Estimates, from a fitted model

For each compound: ML-estimated bulk modulus K [GPa]; ML-estimated heat of formation [eV/atom]
LaRhBi | 88 -0.86
Cu2O4Si | 96 -1.79
K2Zn(CO3)2 (R-3m) | 54 -1.89
Ni₂O₇Sc₃ | 177 -2.88
intermetallic TmTi₂Mn₄ | 106 -0.23
Sm₂W₄O₁₁ (samarium tungsten oxide) | 164 -2.63
Co₀.₉₃Ba₀.₀₇TiO₃ (cobalt barium titanium oxide) | 179 -2.56
CaReH₉ (calcium rhenium hydride) | 29.4 -0.20
NNi | 200 0.13
B₂CErRh₂ | 208 -0.61
SeSi₃ | 38.2 -0.23
BNdO₅Ti | 143 -3.32
Ca₀.₇₆La₀.₂₄MnO₃ (calcium lanthanum manganese oxide) | 181 -2.68
Sr1.94Ba0.06MgSi2O7 | 102 -3.37
InAgTe₄ (indium silver telluride) | 33.3 -0.20
CeP₂ (cerium phosphide) | 79 -1.23
Br₃I₃SmY | 15.9 -1.90
MnVSe3 | 49.7 -0.80
Ti₀.₈Nb₀.₂O₀.₀₀₁₈ (titanium niobium oxide) | 111 -0.03
As₁₂CaFe₄ | 120 -0.33
Sm2V2O7 (Fd-3m) | 188 -3.19
Sr₂FeReO₆ (strontium iron rhenium oxide) | 174 -2.42
AsCs₁₂Sb₃ | 12.6 -0.53
CeGeO₄ | 171 -2.84